- glassy Ca0.16Ga0.08Te0.76: ML-r²SCAN+rVV10 (remark: a learned potential made the glass) ρ 5.24 g cm⁻³